Estimates, from a fitted model

# ML-estimated fundamental band gap [electron-volts]; ML-estimated volume per atom [Å³/atom]; ML-estimated Debye characteristic temperature [K]
K2Ga2Bi2S3Cl8: 2.73 27.6 183
Na2TeMoO6: 3.81 14.60 305
Ag14HgP2S10I6: 2.04 24.7 131
CsTaMo0.04W0.96O6 (Fd-3m): 3.47 15.54 322
Mg0.05Ba0.95Nd2PdO5: 2.56 14.74 361
Ge0.72Si0.28: 0.96 21.9 413
Mn0.99Y0.01Te: 1.56 26.2 190
Si3Zn4: 0.96 17.19 392